Surrogate-model predictions

crystal, functional, remark, work of separation [J/m²]
Fm-3m Pb(100) on I-43d Sc4C3(110), surrogate r²SCAN+rVV10, this method failed a lab check: work of separation, 1.6
tetragonal Ta2Ni (211) with a hexagonal Ti (10-11) overlayer, surrogate r²SCAN+rVV10, -, 4.61
cubic PbTiO3 (100) with a D03 Fe3Si (100) overlayer, surrogate r²SCAN+rVV10, this method failed a lab check: work of separation, 3.13
Co2Si-type Ni2Ge (100) with a rhombohedral Bi3Se4 (0001) overlayer, surrogate r²SCAN+rVV10, -, 1.3
orthorhombic FeB (210) with a Cu3Au-type HfIr3 (110) overlayer, surrogate r²SCAN+rVV10, -, 4.65
rhombohedral AgInO2 (01-12) with a tetragonal Nb4O5 (100) overlayer, surrogate r²SCAN+rVV10, this method failed a lab check: work of separation, 2.41
orthorhombic PdSi (111) with a cubic Laves phase MgCu2 (110) overlayer, surrogate r²SCAN+rVV10, -, 2.77
rhombohedral Bi2Te2S (0001) with a hexagonal CdSe (11-20) overlayer, surrogate r²SCAN+rVV10, -, 0.21
P-6m2 MoC(10-10) on C2/m Hf2Te(001), surrogate r²SCAN+rVV10, -, 2.13
tetragonal Na2HgO2 (001) with a hexagonal TaSi2 (0001) overlayer, surrogate r²SCAN+rVV10, this method failed a lab check: work of separation, 1.73
rhombohedral Ca2PI (0001) with a rhombohedral RbSmO2 (0001) overlayer, surrogate r²SCAN+rVV10, -, 0.17
cubic Laves phase YRh2 (110) with a hexagonal Ti (10-11) overlayer, surrogate r²SCAN+rVV10, -, 4.79
orthorhombic La3TaO7 (110) with a cubic Fe (111) overlayer, surrogate r²SCAN+rVV10, this method failed a lab check: work of separation, 1.48
half-Heusler ThNiSn (110) with a face-centered cubic Pt (111) overlayer, surrogate r²SCAN+rVV10, this method failed a lab check: work of separation, 3.84
cubic CdS (110) with a spinel ZnRh2O4 (110) overlayer, surrogate r²SCAN+rVV10, -, 1.88
orthorhombic OsP2 (010) with an orthorhombic GeAsSe (001) overlayer, surrogate r²SCAN+rVV10, -, 0.44
orthorhombic CoB (110) with a cubic YPd3 (110) overlayer, surrogate r²SCAN+rVV10, -, 4.16
tetragonal SrTiN2 (001) with a delafossite PtCoO2 (0001) overlayer, surrogate r²SCAN+rVV10, this method failed a lab check: work of separation, 2.51
α-SrBr2 (001) with a MAX-phase Zr2InN (0001) overlayer, surrogate r²SCAN+rVV10, this method failed a lab check: work of separation, 0.8
film of Pt3Sn (111) on LaPO4 (001) (monazite structure), surrogate r²SCAN+rVV10, this method failed a lab check: a work of adhesion's change between two substrates, 0.74
hexagonal Ru (10-11) with an orthorhombic YSi (010) overlayer, surrogate r²SCAN+rVV10, -, 3.14
monoclinic CuAl (001) with a rhombohedral PtTe (0001) overlayer, surrogate r²SCAN+rVV10, -, 1.25
Pa-3 PdSb2(110) on R-3m RbLaSe2(10-14), surrogate r²SCAN+rVV10, this method failed a lab check: work of separation, 0.7
tetragonal CoPt (001) with a tetragonal Hf2Si (101) overlayer, surrogate r²SCAN+rVV10, -, 4.61
orthorhombic Ca2SnO4 (101) with a cubic LaMg (110) overlayer, surrogate r²SCAN+rVV10, this method failed a lab check: work of separation, 2.21
hexagonal LiPd (0001) with a monoclinic NbSb2 (001) overlayer, surrogate r²SCAN+rVV10, -, 2.89
defect chalcopyrite ZnAl2Se4 (001) with a NaCl-type KH (100) overlayer, surrogate r²SCAN+rVV10, -, 0.81
film of Pd (001) on Ca-terminated CaTiO3 (010) (orthorhombic perovskite structure), surrogate r²SCAN+rVV10, this method failed a lab check: a work of adhesion's change between two substrates, 1.39
orthorhombic CoAsS (100) with a cubic Ge (100) overlayer, surrogate r²SCAN+rVV10, -, 1.73
hexagonal Ru (10-10) with a cubic Ca (100) overlayer, surrogate r²SCAN+rVV10, -, 2.63
orthorhombic AlGaN2 (010) [wurtzite (10-10)] with a 6H SiC (10-10) overlayer, surrogate r²SCAN+rVV10, -, 4.29
CuAu-type NbIr (101) with an orthorhombic Cu2SnTe3 (010) overlayer, surrogate r²SCAN+rVV10, -, 1.87